Estimated by a model fitted to DFT

When P63/mmc Ti2AlN(0001) on Pnma NaMgF3(001) is calculated with ML-estimated r2SCAN+rVV10 (remark: this method failed a lab check: work of separation), the work of separation is 1.1 J/m2.

We ran ML-estimated r2SCAN+rVV10 on R-3m Bi3Se4(0001) on I-42m Cu2CdGeTe4(110) (remark: this method failed a lab check: work of separation) and found that its work of separation is 0.4 J/m2.